Machine-learning estimates, not calculations

formula & theory & remark & work per unit area to separate the interface into two free surfaces [J/m²] \\
\hline
gold(110) grown on silver gallium sulfide (101) & surrogate r2SCAN+rVV10 & this method failed a lab check: work of separation & 1.2 \\
LaCu$_2$(0001) grown on sodium bifluoride (01-12) & surrogate r2SCAN+rVV10 & this method failed a lab check: work of separation & 0.3 \\
yttrium diboride (11-20) grown on calcium tungstate (001) & surrogate r2SCAN+rVV10 & this method failed a lab check: work of separation & 1.3 \\
iron palladium (101) grown on AgYTe$_2$(100) & surrogate r2SCAN+rVV10 & this method failed a lab check: work of separation & 1.5 \\
iridium oxide (100) grown on LaCuO$_3$(01-12) & surrogate r2SCAN+rVV10 & - & 2.4 \\
titanium trialuminide (101) grown on magnesium orthosilicate (100) & surrogate r2SCAN+rVV10 & this method failed a lab check: work of separation & 1.3 \\
ScNi$_2$(111) grown on copper germanium telluride (010) & surrogate r2SCAN+rVV10 & - & 2.4 \\
AlInN$_2$(100) [wurtzite (11-20)] grown on rubidium telluride (111) & surrogate r2SCAN+rVV10 & - & 0.4 \\